{"compound": "MoYCu2O6", "space_group": "Fm-3m", "system": "(210)-oriented surface", "method": "ML-r²SCAN", "work function [eV]": 4.7}
{"compound": "Ta2Se–ML BiOCl interface", "method": "ML-r2SCAN+rVV10", "unrelaxed work of separation [J/m²]": 0.3}
{"compound": "IrRuCaP2", "space_group": "P3_221", "method": "ML-r²SCAN", "bulk modulus [GPa]": 149}
{"compound": "PuScRb2S4", "space_group": "P2/m", "system": "(100)-oriented surface", "method": "ML-r2SCAN+rVV10", "ionization potential [eV]": 2.1}
{"compound": "junction between Zn0.1875Cd0.8125Te and CdS0.75Te0.25, coherently strained to (001)-oriented CdTe", "method": "ML-HSE06 with spin–orbit coupling", "remark": "this method failed a lab check", "electron barrier from the first layer into the second [eV]": -0.6}
{"compound": "film of Bi2MoO6(100) (Pca2_1) on GdNbO4(22-1) (C2/c)", "method": "ML-r2SCAN+rVV10", "remark": "this method failed a lab check", "work of separation [J/m²]": 1.7}
{"compound": "Rh28Cu21Th", "space_group": "P-3", "method": "ML-r²SCAN", "shear modulus [GPa]": 75}
{"compound": "GaV2Te", "space_group": "Cmcm", "method": "ML-r2SCAN+rVV10, quasi-harmonic to first order", "mean linear thermal expansion at 300 K by r2SCAN [10⁻⁶/K]": 13}
{"compound": "BaSrCu10Sn4", "space_group": "Immm", "method": "ML-r²SCAN", "resistivity at 300 K [μΩ cm]": 24}
{"compound": "Nb(110)–ML α-In2Se3 (tetrahedral In down) interface", "method": "ML-r2SCAN+rVV10 with HSE06 band edges", "remark": "this method failed a lab check", "electron barrier [eV]": 0.5}
{"compound": "Ho2BaSe4", "space_group": "Pnma", "system": "(101)-oriented surface", "method": "ML-r2SCAN+rVV10", "surface energy [J/m2]": 0.8}
{"compound": "junction between In0.3125Ga0.6875As and GaAs0.875P0.125, coherently strained to (001)-oriented GaAs", "method": "ML-HSE06 with spin–orbit coupling", "remark": "this method failed a lab check", "electron barrier from the first layer into the second [eV]": 0.4}
{"compound": "Lu2Si2O7", "space_group": "P2_1/c", "method": "ML-HSE", "estimated band gap [eV]": 6.7}
{"compound": "CoSrGd4", "space_group": "F-43m", "method": "ML-r²SCAN", "formation energy [eV/atom]": 0.0}
{"compound": "ThOS", "space_group": "P4/nmm", "system": "Th-site Sm", "method": "ML-DD-RSH-CAM", "remark": "further charges may be stable; 4f levels left out", "transition level above valence band (0/-1) [eV]": 0.0}
{"compound": "RbSr2US5", "space_group": "Immm", "method": "ML-r2SCAN+rVV10", "bulk modulus [GPa]": 41}
{"compound": "AlAu2MgBa", "space_group": "I-4m2", "method": "ML-r²SCAN", "estimated band gap [eV]": 0.0}
{"compound": "amorphous SiO2-GeO2 (39 mol% GeO2, balance SiO2)", "method": "ML-r²SCAN", "remark": "a learned potential made the glass", "estimated gap with tail states [eV]": 4.6}
{"compound": "Pt4CoCa2Ge3", "space_group": "P-4m2", "method": "ML-r²SCAN", "plasma frequency [eV]": 3.1}
{"compound": "In0.9375Ga0.0625As0.5625Sb0.4375/InP0.5Sb0.5 on GaSb(001)", "method": "ML-HSE06 with spin–orbit coupling", "remark": "this method failed a lab check", "electron barrier from the first layer into the second [eV]": 0.3}
{"compound": "a-Sc0.7Mg0.3O1.35 on top of ML MoS2", "method": "ML-r2SCAN with hybrid band edges", "remark": "a learned potential made the glass; this method failed a lab check", "electron barrier [eV]": 3.1}
{"compound": "junction between In0.0625Al0.9375As0.625Sb0.375 and Ga0.75Al0.25As0.6875Sb0.3125, coherently strained to (001)-oriented In0.875Al0.125As", "method": "ML-HSE06 with spin–orbit coupling", "remark": "this method failed a lab check", "hole barrier from the first layer into the second [eV]": -0.3}
{"compound": "CdS/ZnS0.25Se0.4375Te0.3125 on Zn0.6875Mg0.3125Se(001)", "method": "ML-HSE06 with spin–orbit coupling", "remark": "this method failed a lab check", "electron barrier from the first layer into the second [eV]": 0.8}
{"compound": "CaPt3Tl", "space_group": "Pm", "system": "(121)-oriented surface", "method": "ML-RPBE", "adsorption energy of H by RPBE [eV]": -0.7}